Rough figures, taken from calculations and perturbed at random

1. polar orthorhombic HfO₂ (#29), aluminum–silicon complex (Al(Hf)–Si(Hf)): approximate HSE06 hybrid DFT binding energy (positive if they attract) (Al_Hf(-1) + Si_Hf(0) → Al_Hf–Si_Hf(-1)) 0.67 eV
2. alpha-Al₂O₃ (#167), carbon–chlorine complex (C(Al)–Cl(O)): approximate HSE06 hybrid DFT (remark: C_Al–Cl_O can rearrange into a lower defect) binding energy (positive if they attract) (C_Al(+1) + Cl_O(+1) → C_Al–Cl_O(+2)) 0.63 eV
3. GaN, arsenic–carbon complex (As(N)–C(N)): approximate HSE06 hybrid DFT binding energy (positive if they attract) (As_N(+1) + C_N(+1) → As_N–C_N(+2)) 1.05 eV